Sr$_{3}$Fe$_{14}$Si$_{10}$Rh$_{3}$W$_{6}$ (Cmcm, no. 63) by ML-r²SCAN => E$_{coh}$ per atom 5.34 eV per atom